compound  space group  system  theory  remark  result
glassy SiLaAlON (18 at.% Si, 15 at.% La, 4.5 at.% Al, 56.9 at.% O and 5.6 at.% N)  -  -  ML-DFT-r2SCAN  a learned potential made the glass  formation energy -3.13 eV/atom
Rb4PC4N3O4  P21/m  -  ML-DFT-HSE06  -  predicted band gap 5.76 eV
SrAg2GeSe2Te2  #5  -  ML-DFT-r2SCAN  -  static dielectric constant 18.0
3C-SiC(001) with an AuSb2 overlayer  -  -  ML-r2SCAN with HSE06 band edges  this method failed a lab check  electron barrier 0.39 eV
glassy yttrium titanium aluminum hafnium oxide (Ti/(Y+Ti+Al+Hf) = 0.24, Al/(Y+Ti+Al+Hf) = 0.2, Hf/(Y+Ti+Al+Hf) = 0.13)  -  -  ML-r2SCAN+rVV10  a learned potential made the glass  density 5.23 g/cm³
BaSrY2S5  Pnnm  (010) surface, from the bulk band edges  ML-DFT-HSE06  -  ionization energy 5.17 eV
Ag4HgSi2Te7  Cc  -  ML-DFT-r2SCAN  -  electronic permittivity 10.6
CsRbCO3  C2/c  -  ML-DFT-r2SCAN  -  shear modulus 10.8 GPa
Sc2GeO5  #12  -  ML-r2SCAN+U  -  predicted band gap 4.60 eV
Ca2Mg4AsP3(0001) surface  #164  -  ML-r2SCAN+rVV10  -  ionization energy 3.83 eV
bilayer VBr2  -  -  ML-r2SCAN+rVV10  this method failed a lab check  work of separation 0.205 J/m²
Mg4Fe3O8Cl  P4/mbm  -  ML-r2SCAN+U  -  shear modulus 74 GPa
glassy SiLaBLuON (19.8 at.% Si, 10.3 at.% La, 6.2 at.% B, 5 at.% Lu, 32.3 at.% O and 26.4 at.% N)  -  -  ML-r2SCAN with HSE06's shift  a learned potential made the glass; this method failed a lab check  predicted Tauc gap 4.37 eV
Sn2W8Se11S12(10-10) surface  #147  from the bulk band edges  ML-DFT-r2SCAN  -  ionization energy 5.18 eV
MnInSn2S5  #4  -  ML-r2SCAN+rVV10  -  formation energy -0.62 eV/atom
MoSe2  R3m  Ta on Mo's site  ML-DFT-HSE06  further charges may be stable  transition level above valence band (0/-1) 0.08 eV
glassy tantalum bismuth titanium oxide (Ta0.77Bi0.13Ti0.1O2.32)  -  -  ML-r2SCAN with HSE06's shift  a learned potential made the glass; this method failed a lab check  predicted Tauc gap 4.37 eV
orthorhombic CaSnO3(100) on top of tetragonal MgF2(110)  -  -  ML-r2SCAN+rVV10 with HSE06 band edges  -  valence offset (film less substrate) 2.48 eV
MoO2(100) with a NiAl(110) overlayer  -  -  ML-r2SCAN+rVV10  this method failed a lab check  work of separation 1.62 J/m²
cubic Au(111)/trigonal HfSe2(0001)  -  -  ML-r2SCAN+rVV10  this method failed a lab check  work of separation 0.60 J/m²
KGe3N3  #12  -  ML-r2SCAN+D4  -  shear modulus 40.5 GPa
elemental magnesium (Mg)  #139  isolated Nb solute atom  ML-DFT-r2SCAN  -  heat of solution from its element 1.19 eV
Rb3Tl(SnO3)2  P-3  -  ML-DFT-r2SCAN  -  mean electron effective mass 0.65 m_e
TbZn2Si2  I4/mmm  (110) surface  ML-DFT-r2SCAN  -  work function 4.11 eV
1L-MoS2/PdTe2 interface  -  -  ML-r2SCAN+rVV10 with HSE06 band edges  this method failed a lab check  electron barrier 0.65 eV
tetragonal K2MgH4(001) on top of tetragonal Cu2HgSiTe4(110), fit 2  -  -  ML-r2SCAN+rVV10 with HSE06 band edges  -  valence offset (film less substrate) -0.86 eV
amorphous SiO2/HfO2 interface modified by an oxide layer of 75 at.% Ga and 25 at.% Be on a cation basis  -  -  ML-DFT-r2SCAN  a learned potential made the glass; this method failed a lab check; the HfO2 is largely crystalline  threshold shift 0.131 V
scandium tellurate (Sc2TeO6)  #136  chlorine substitutional on oxygen (ClO)  ML-DFT-HSE06  further charges may be stable  transition level above valence band (+1/0) 3.44 eV
lanthanum pyrosilicate (La2Si2O7)  #2  nitrogen substitutional on oxygen (NO), in the growth that favours it most  ML-r2SCAN with HSE06 band edges  further charges may be stable  formation energy with Fermi level in mid gap 0.86 eV
TlZnCl3·6H2O  C2/c  (112) surface  ML-DFT-r2SCAN  -  surface energy 0.18 J/m2
ZrTe2O8  #13  -  ML-DFT-r2SCAN  -  electronic permittivity by r2SCAN 4.09
Y3GaTe6  Pmn21  -  ML-r2SCAN+rVV10  -  shear modulus 21.3 GPa